Neural-network predictions:

crystal & method & remark & result \\
\hline
amorphous Ge$_{8}$Si$_{12}$Se$_{80}$ & ML-HSE06 & a learned potential made the glass & predicted electronic gap not counting tail states 2.45 eV \\
amorphous Sb21As5Se55Te19 & ML-r²SCAN+D3 & a learned potential made the glass & predicted electronic gap not counting tail states 1.06 eV \\
amorphous 78.8SiO$_{2}$–17.6La$_{2}$O$_{3}$–3.6Sc$_{2}$O$_{3}$ (mol%) & ML-HSE06 & a learned potential made the glass & predicted E$_{gap}$ (incl. tail states) 5.80 eV \\
amorphous Ge94Y6 oxide & ML-r²SCAN & a learned potential made the glass & predicted E$_{gap}$ (incl. tail states) 3.70 eV \\
amorphous Sb10Ge13S42Te35 & ML-HSE06 & a learned potential made the glass & predicted electronic gap not counting tail states 1.78 eV \\
amorphous Si$_{0.69}$Y$_{0.28}$Al$_{0.03}$O$_{1.632}$N$_{0.142}$ & ML-r²SCAN & a learned potential made the glass & predicted E$_{gap}$ (incl. tail states) 4.12 eV \\
amorphous Si66Sr20Ta14 oxynitride with 21% N & ML-r²SCAN & a learned potential made the glass & predicted E$_{gap}$ (incl. tail states) 3.01 eV \\
amorphous Y$_{0.37}$Al$_{0.36}$Si$_{0.27}$O$_{1.379}$N$_{0.17}$ & ML-HSE06 & a learned potential made the glass & predicted E$_{gap}$ (incl. tail states) 4.70 eV \\
amorphous Sb20As17S57Te6 & ML-HSE06 & a learned potential made the glass & predicted electronic gap not counting tail states 2.14 eV \\
amorphous Se33Ge16S51 & ML-HSE06 & a learned potential made the glass & predicted electronic gap not counting tail states 2.79 eV \\
amorphous Ga$_{32}$Si$_{4}$Te$_{64}$ & ML-r²SCAN+D3 & a learned potential made the glass & predicted electronic gap not counting tail states 1.20 eV \\
amorphous 82.4SiO$_{2}$–15.9Ta$_{2}$O$_{5}$–1.8Sc$_{2}$O$_{3}$ (mol%) & ML-r²SCAN & a learned potential made the glass & predicted E$_{gap}$ (incl. tail states) 4.08 eV \\